Estimates, from a fitted model

Columns: ML-estimated enthalpy of formation from the elements [eV/atom]; ML-estimated highest phonon frequency [cm⁻¹]
Yb4ZrSe2O14, -2.75 846
disodium hexasulfide, -0.56 504
SnHg, -0.03 101
AsH5, 0.14 2491
Nb2As, -0.58 299
HfSnS, -1.12 292
LaTeF9, -2.88 722
EuHO, -2.14 1148
CdP2I8, -0.25 336
Ba3TiV9Sn3, -0.21 309
InO2, -1.53 755
CdH4As2O4, -0.91 2096
tetragonal GeCs4O4 (P42/n, tetragonal), -1.87 699
cubic Cs6AsS5Br (F-43m, cubic), -1.29 397
Cs2NaLaH6, -0.43 1142
BaAs6, -0.39 273
SnCl3, -1.13 327
Co6Si, -0.17 340
DyCuO3, -2.32 655
SrPdF4, -2.86 503
Y2.9Ce0.1Fe5O12, -2.59 732
CsNa2C2SN3, -0.48 2121
IrCd3, -0.04 178
K3Ba4ScCu2F18, -3.47 565